Estimates for ideal, clean interfaces

## bcc Cs (110) on antifluorite Rh2P (111)
ML-estimated r2SCAN+rVV10 results
ideal work of separation (W_sep): 1.08 J/m2

## trigonal Te (10-10) on orthorhombic ThSe2 (101)
ML-estimated r2SCAN+rVV10 results
ideal work of separation (W_sep): 0.33 J/m2

## Pm-3m CoGa(111) on P-3m1 Sc2C(0001)
ML-estimated r2SCAN+rVV10 results
ideal work of separation (W_sep): 3.58 J/m2

## cubic LaTe (100) on monoclinic Ba3P14 (010)
ML-estimated r2SCAN+rVV10 results
remark: this method failed a lab check: work of separation
ideal work of separation (W_sep): 0.89 J/m2

## B2 HoRh (111) on orthorhombic SrHfO3 (010)
ML-estimated r2SCAN+rVV10 results
remark: this method failed a lab check: work of separation
ideal work of separation (W_sep): 2.04 J/m2

## β-MoTe2 (001) on hexagonal ZrB2 (0001)
ML-estimated r2SCAN+rVV10 results
ideal work of separation (W_sep): 2.14 J/m2

## monoclinic CuAl (001) on β-ThCl4 (001)
ML-estimated r2SCAN+rVV10 results
remark: this method failed a lab check: work of separation
ideal work of separation (W_sep): 0.63 J/m2

## Hf (0001) on SnO2 (101)
ML-estimated r2SCAN+rVV10 results
remark: this method failed a lab check: a work of adhesion's change between two substrates
separation work: 6.22 J/m2

## P4/nmm BaZrN2(001) on P4/nmm SmSF(001)
ML-estimated r2SCAN+rVV10 results
ideal work of separation (W_sep): 0.65 J/m2

## cubic YB6 (110) on cubic GaAs (110)
ML-estimated r2SCAN+rVV10 results
remark: this method failed a lab check: work of separation
ideal work of separation (W_sep): 1.6 J/m2

## hexagonal Pt2Ge (10-10) on orthorhombic La3TaO7 (100)
ML-estimated r2SCAN+rVV10 results
remark: this method failed a lab check: work of separation
ideal work of separation (W_sep): 0.94 J/m2

## P4/mmm TlAlF4(001) on P4/mmm K2PdCl4(001)
ML-estimated r2SCAN+rVV10 results
ideal work of separation (W_sep): 0.61 J/m2